Estimated by a model fitted to DFT

Calculations on a Te_O substitution next to a H_i interstitial in bixbyite Sc2O3 with estimated HSE06 (remark: shallow levels aren't counted) yield a (+1/-1) level measured from the valence band maximum of 3.83 eV. With ML-HSE06, we obtain for the B_Be-Ta_Be complex in wurtzite BeO (remark: shallow levels aren't counted) a transition level above valence band (-3/-4) of 8.73 eV. With ML-estimated HSE06, we obtain for As on Si's site next to Sn on C's site in 4H-SiC (remark: shallow levels aren't counted) a transition level above valence band (+2/+1) of 0.18 eV. With surrogate HSE06, we obtain for a C atom at an interstitial site next to a Cl_i interstitial in diamond cubic Si (remark: shallow levels aren't counted) a location of ε(0/-1) above the valence band edge of 0.99 eV. Calculations on a complex of a beryllium atom at an interstitial site and a copper interstitial in α-quartz SiO2 with ML-predicted HSE06 (remark: shallow levels aren't counted) yield a location of ε(+3/+1) above the valence band edge of 3.08 eV. With ML-predicted HSE06, we obtain for substitutional Ge on the In sublattice next to a Cr_i interstitial in bixbyite In2O3 (remark: shallow levels aren't counted) a +2/+1 charge-state transition energy above the VBM of 2.11 eV. Calculations on Br on C's site next to Nb on C's site in C (space group Fd-3m) with surrogate HSE06 (remark: shallow levels aren't counted) yield a thermodynamic +4/+3 level above the valence band of 0.1 eV. Calculations on the Y_Ge substitutional defect and Mo substituting for Ge on neighbouring sites in rutile GeO2 (space group P42/mnm) with ML-HSE06 (remark: shallow levels aren't counted) yield a transition level for 0/-1 relative to the VBM of 3.43 eV. With ML-HSE06, we obtain for the 1NN complex of Na occupying one Ga site with Mo on the Ga sublattice in beta-Ga2O3 (remark: shallow levels aren't counted) a -1/-2 level relative to the VBM of 4.03 eV. Calculations on Ni on the Hf site next to a vacancy on the O site in monoclinic HfO2 with ML-predicted HSE06 (remark: shallow levels aren't counted) yield a (-1/-2) level measured from the valence band maximum of 4.43 eV. Calculations on a Ca_Al substitution next to a Fe atom occupying an Al site in α-Al2O3 (space group R-3c) with ML-HSE06 (remark: shallow levels aren't counted) yield a -2/-3 thermodynamic level (from VBM) of 7.89 eV. Calculations on a Ta atom occupying a Zr site beside an Al_Zr substitution in HfZrO4 (space group Pc) (an ordered alloy) with estimated HSE06 (remark: shallow levels aren't counted) yield a ε(-2/-4) − E_V of 5.31 eV. Calculations on interstitial Cr beside substitutional Sb on the Zn sublattice in zinc-blende ZnTe with ML-estimated HSE06 (remark: shallow levels aren't counted) yield a transition level for 0/-1 relative to the VBM of 1.42 eV. Calculations on Sr on the Mg site paired with interstitial Fe in MgO (space group Fm-3m) with estimated HSE06 (remark: shallow levels aren't counted) yield an energy of the +2/+1 transition above the valence band top of 2.72 eV. With ML-estimated HSE06, we obtain for Ca on Si's site next to Ti on Si's site in β-Si3N4 (remark: shallow levels aren't counted) a -2/-3 level, VBM-referenced of 4.91 eV. With ML-estimated HSE06, we obtain for the Cd_Zr substitutional defect as a nearest neighbour of Ni at an interstitial site in monoclinic ZrO2 (space group P21/c) (remark: shallow levels aren't counted) a E(0/-1) − E_VBM of 2.65 eV. With ML-HSE06, we obtain for La on Ga's site next to Si on As's site in In0.5Ga0.5As, with In and Ga in alternate (001) planes (the real alloy is mostly random) (remark: shallow levels aren't counted) a +1/0 charge-state transition energy above the VBM of 0.04 eV. With ML-HSE06, we obtain for the Fe_Al-Ti_Al pair in w-AlN (remark: shallow levels aren't counted) a thermodynamic +1/0 level above the valence band of 2.6 eV. Calculations on the nearest-neighbour configuration of Cd substituting for Ga and the Na_i defect in wurtzite GaN with ML-HSE06 (remark: shallow levels aren't counted) yield a position of the +1/0 level above the VBM of 0.04 eV. Calculations on Nb in place of one La atom beside a F_O substitution in hexagonal La2O3 with ML-predicted HSE06 (remark: shallow levels aren't counted) yield a location of ε(+2/+1) above the valence band edge of 3.79 eV. With ML-estimated HSE06, we obtain for the nearest-neighbour configuration of I at a site normally held by N and one Mn atom in place of a host B atom in cubic BN (remark: shallow levels aren't counted) a (+2/+1) level measured from the valence band maximum of 1.56 eV. With ML-estimated HSE06, we obtain for an Ag atom occupying a Ti site paired with Mo substituting for Ti in rutile TiO2 (space group P42/mnm) (remark: shallow levels aren't counted) a transition level above valence band (+3/+2) of 0.16 eV. With surrogate HSE06, we obtain for the first-neighbour pair formed by a single Ti atom replacing O and substitutional In on the Sr site in tetragonal SrTiO3 (space group I4/mcm) (remark: shallow levels aren't counted) a position of the +3/+2 level above the VBM of 2.78 eV. Calculations on a nearest-neighbor pair of a Ni_i interstitial and a F atom occupying a N site in Si2N2O (space group Cmc21) with surrogate HSE06 (remark: shallow levels aren't counted) yield a thermodynamic charge transition level (+3/+2) from the valence band of 0.31 eV.